# Properties predicted by machine learning for materials that may not exist (not calculations)

Q: What does ML-r2SCAN+rVV10 give for BL NaTaCl6 (remark: this method failed a lab check)?
A: The work of separation is 0.217 J/m².